According to ML-DFT-HSE06, Au_Si in SiC in #186 (remark: further charges may be stable) has a transition level above valence band (+1/0) of 0.83 eV.

According to ML-r2SCAN with HSE06 band edges, Bi_Tb in TbNbBi6Br2O12 in #46 (remark: further charges may be stable; 4f levels left out) has a transition level above valence band (+1/0) of 0.70 eV.

According to ML-DD-RSH-CAM, V_N in LiYMgWN4 in #7 (remark: further charges may be stable) has a transition level above valence band (+1/0) of 3.47 eV.

At the ML-DFT-HSE06 level, V_O in ordered Zr0.5Ti0.5O2 in #2 (remark: further charges may be stable) shows a transition level above valence band (+1/0) of 4.04 eV.

At the ML-r2SCAN+rVV10 with HSE06 band edges level, Ba_K in KTbS2 in #166 (remark: further charges may be stable; 4f levels left out) shows a transition level above valence band (+1/0) of 3.12 eV.

According to ML-r2SCAN with HSE06 band edges, W on Nb's site in Sr2NbN3 in C2/c (remark: further charges may be stable) has a transition level above valence band (+1/0) of 2.68 eV.

At the ML-r2SCAN with HSE06 band edges level, O_N in Ba2MgC6O6N6 in #148 (remark: further charges may be stable) shows a transition level above valence band (+1/0) of 4.11 eV.

At the ML-r2SCAN with HSE06 band edges level, Te on F's site in NaAuF4 in I4/mcm (remark: further charges may be stable) shows a transition level above valence band (+1/0) of 2.17 eV.

At the ML-DFT-HSE06 level, Cl_O in TeO3 in #2 (remark: further charges may be stable) shows a transition level above valence band (+1/0) of 2.93 eV.

At the ML-r2SCAN+rVV10 with HSE06 band edges level, Ba_i in BaCa2S3 in #164 (remark: further charges may be stable) shows a transition level above valence band (+1/0) of 2.99 eV.

According to ML-DFT-HSE06, Cl on O's site in SrGaPaO5 in C2/c (remark: further charges may be stable) has a transition level above valence band (+1/0) of 3.85 eV.

According to ML-DFT-HSE06, H_i in C7H8N4S in #4 (remark: further charges may be stable) has a transition level above valence band (+1/0) of 1.61 eV.

At the ML-DFT-HSE06 level, S_N in Al3O3N in #166 (remark: further charges may be stable) shows a transition level above valence band (+1/0) of 5.39 eV.

According to ML-DFT-HSE06, F on O's site in Ba6SnNb4O18 in R-3m (remark: further charges may be stable) has a transition level above valence band (+1/0) of 4.09 eV.

At the ML-r2SCAN with HSE06 band edges level, S on P's site in Mg3BiAs2P in C2/m (remark: further charges may be stable) shows a transition level above valence band (+1/0) of 1.05 eV.

At the ML-r2SCAN with HSE06 band edges level, N_O in MgMoO4 in #12 (remark: further charges may be stable) shows a transition level above valence band (+1/0) of 0.97 eV.

At the ML-DD-RSH-CAM level, H_i in YCuO2 in #166 (remark: further charges may be stable) shows a transition level above valence band (+1/0) of 2.13 eV.

According to ML-DD-RSH-CAM, F_S in Na2S in #225 (remark: further charges may be stable) has a transition level above valence band (+1/0) of 3.98 eV.

At the ML-DFT-HSE06 level, H_i in rock-salt MgTe (remark: further charges may be stable) shows a transition level above valence band (+1/0) of 1.05 eV.

According to ML-r2SCAN+rVV10 with HSE06 band edges, S_O in Bi(HSeO3)(SeO3) in #9 (remark: further charges may be stable) has a transition level above valence band (+1/0) of 1.30 eV.

According to ML-r2SCAN with HSE06 band edges, Cl_O in Bi7Ta3O18 in #1 (remark: further charges may be stable) has a transition level above valence band (+1/0) of 3.13 eV.

According to ML-r2SCAN with HSE06 band edges, N_O in ordered Sn0.25Ge0.75O2 in #71 (remark: further charges may be stable) has a transition level above valence band (+1/0) of 0.26 eV.

According to ML-r2SCAN with HSE06 band edges, Co on Mo's site in Sr2CaMoO6 in P21/c (remark: further charges may be stable) has a transition level above valence band (+1/0) of 1.01 eV.

According to ML-r2SCAN with HSE06 band edges, Ca_Sr in Sr2Gd2O5 in #2 (remark: further charges may be stable) has a transition level above valence band (+1/0) of 0.66 eV.

At the ML-DFT-HSE06 level, La on Pb's site in Pb3WN4 in Pmn21 (remark: further charges may be stable) shows a transition level above valence band (+1/0) of 2.10 eV.

According to ML-r2SCAN with HSE06 band edges, N_O in LaVO4 in #88 (remark: further charges may be stable) has a transition level above valence band (+1/0) of 1.96 eV.

At the ML-DD-RSH-CAM level, V_O in K3IO5 in #63 (remark: further charges may be stable) shows a transition level above valence band (+1/0) of 3.29 eV.

At the ML-DFT-HSE06 level, B_O in CaZn3O4 in #8 (remark: further charges may be stable) shows a transition level above valence band (+1/0) of 2.09 eV.

According to ML-r2SCAN with HSE06 band edges, Sb_Mo in NiMoO4 in #88 (remark: further charges may be stable) has a transition level above valence band (+1/0) of 1.00 eV.

At the ML-DFT-HSE06 level, Sb on Ge's site in CuGePS in R3m (remark: further charges may be stable) shows a transition level above valence band (+1/0) of 0.39 eV.

According to ML-r2SCAN with HSE06 band edges, Cu_V in Sr2V2O7 in #12 (remark: further charges may be stable) has a transition level above valence band (+1/0) of 1.46 eV.

At the ML-r2SCAN with HSE06 band edges level, Cl_O in Zn2GaO2N in #36 (remark: further charges may be stable) shows a transition level above valence band (+1/0) of 2.61 eV.